Learned estimates of DFT results for possibly hypothetical materials (not simulated directly).

Within ML-r2SCAN meta-GGA, Au in dilute solid solution in ω-Hf is found to have an enthalpy of solution from the pure element of -0.45 eV.